# A fitted model's guesses (not simulated directly)

Within ML-r²SCAN+rVV10, PrMg2 (110) grown on Ag3PSe4 (010) (remark: this method failed a lab check) is found to have a work of separation W_sep of 2.47 J/m2.
the rhombohedral Ti5Fe2Ru8Sb2Ga3 (11-20) surface [R-3m] was studied in ML-r²SCAN+rVV10, where its E_surf equals 2.56 J/m2.
tetragonal HfPtO4 [I41/amd] was studied in ML-DFT-PBEsol, where its static dielectric constant equals 18.6.
rhombohedral Ba6Sc2Mo3O18 [R-3m] was studied in ML-hybrid DFT (HSE06), where its high-frequency dielectric constant equals 4.50.
orthorhombic Ba3Au8 [Immm] was studied in ML-DFT (r2SCAN), where its formation energy per atom equals -0.68 eV per atom.
Within ML-DFT (r2SCAN), AuZn deposited on AlN (10-10) is found to have an interfacial energy per unit area (γ_int) of 1.66 J/m2.
orthorhombic Hf2TiBi6S15 [Cmc21] was studied in ML-DFT (r2SCAN), where its average linear thermal expansion coefficient at 300 K equals 14.0 ppm/°C.
hexagonal Nd3AgSiS7 [P63] (at T = 300 K) was studied in ML-DFT (r2SCAN), where its isotopically pure κph equals 2.34 W/mK.
Within an ML model of the study of adsorption in HSE06+D4 (starting from r²SCAN's structures), the full-Heusler Co2TaSi (331) surface is found to have an E_ads(H) from HSE06+D4 of -1.00 eV.
Within ML-r²SCAN+rVV10, the (10-10) surface of Mn6SbSe5 [P-62m] is found to have a vacuum work function of 4.58 eV.
monoclinic CoAg3Bi2O12 [Cm] was studied in ML-r²SCAN+U, where its G equals 39.8 GPa.
Within ML-HSE06 + SOC, the InAlP (In content 50%)/GaAsP (P content 50%) heterojunction, (001) orientation, at the in-plane lattice constant of InP (remark: this method failed a lab check) is found to have a valence band offset (In0.5Al0.5P relative to GaAs0.5P0.5) of -0.61 eV.
the YNI bilayer was studied in ML-r²SCAN+rVV10 (remark: this method failed a lab check), where its ideal work of separation equals 0.233 J/m2.
A carbon-for-nitrogen substitution (CN) in cubic YN [F-43m] was studied in ML-hybrid DFT (HSE06) (remark: further charges may be stable), where its (0/+) charge transition level above the VBM equals 0.79 eV.
Within ML-hybrid DFT (HSE06), H2SO4 [P21/c] is found to have a high-frequency dielectric constant of 2.23.
A cobalt-for-vanadium substitution (Co_V) in monoclinic AgVO3 [Cm] was studied in ML-hybrid DFT (HSE06) (remark: further charges may be stable), where its (−/0) charge transition level above the VBM equals 0.75 eV.
Within ML-DFT (r2SCAN), the tetragonal IrZn3 (110) surface [I4/mmm] is found to have a vacuum work function of 4.20 eV.
Within ML-r²SCAN+rVV10, melt-quenched amorphous La2O3-MgO-SiO2 (42.9 mol% La2O3 and 5.7 mol% SiO2, balance MgO) (remark: a learned potential made the glass) is found to have a mass density ρm of 5.37 g/cm³.
Within ML-r²SCAN+rVV10 with HSE06 band edges, P-4m2 InGaSb2(001) [zincblende (100)] on Pmc21 ScAlN2(110) [wurtzite (10-10)], fit 2 is found to have a valence band offset (InGaSb2 relative to ScAlN2) of 2.41 eV.
Within ML-DFT (r2SCAN), the orthorhombic Er3InS6 (210) surface [Pnnm] is found to have an E_surf of 0.74 J/m2.
Within an ML model of a dielectric-dependent hybrid + SOC, the β-Al0.75In0.25GaO3/β-(Al0.75In0.25)2O3 heterojunction, (−201) orientation, at the in-plane lattice constant of β-Al0.25Ga1.75O3 (remark: this method failed a lab check) is found to have a conduction band offset (β-Al1.5In0.5O3 relative to β-Al0.75In0.25GaO3) of 0.47 eV.
Interstitial H in BeSe [P63mc] was studied in ML-hybrid DFT (HSE06) (remark: further charges may be stable), where its (0/+) charge transition level above the VBM equals 1.47 eV.
MoP2 (010) grown on LiTl (110) was studied in ML-r²SCAN+rVV10 (remark: this method failed a lab check), where its work of separation W_sep equals 1.30 J/m2.
BiNbO5 [P21/c] was studied in ML-DFT (r2SCAN), where its estimated energy band gap equals 1.37 eV.
Within ML-hybrid DFT (HSE06), the monoclinic Rb2PaF7 (111) surface [C2/c] (from the bulk band edges) is found to have an IP of 9.74 eV.
Within ML-r²SCAN+rVV10, the neutral sulfur vacancy (VS) in orthorhombic Zn9GeS10 [C2221] (under sulfur-rich conditions) is found to have an E_form of 3.42 eV.
Within ML-r²SCAN+rVV10, monoclinic PbSbSeSF [C2/m] is found to have a conduction-band effective mass of 0.31 m₀.
AlSb (110) deposited on Ba2ZrO4 (001), fit 2 was studied in ML-r²SCAN+rVV10 with HSE06 band edges, where its valence band offset (AlSb relative to Ba2ZrO4) equals 2.62 eV.
Within ML-DFT (r2SCAN), tetragonal Rb3Ti(O2)4 [I-42m] is found to have a high-frequency dielectric constant of 2.66.
Within ML-DFT (r2SCAN), Ca9Ga2Cu5Si3 [Immm] is found to have an estimated energy band gap of 0.00 eV.
Within ML-DFT (r2SCAN), rhombohedral Fe17CoNi4Pt2Au6 [R3m] is found to have a G of 54 GPa.
the Sr0.5Pb0.5TiO3/PbTiO3 heterojunction, (001) orientation, at the in-plane lattice constant of K0.5Na0.5TaO3 was studied in an ML model of a dielectric-dependent hybrid + SOC (remark: this method failed a lab check), where its conduction band offset (PbTiO3 relative to Sr0.5Pb0.5TiO3) equals -0.11 eV.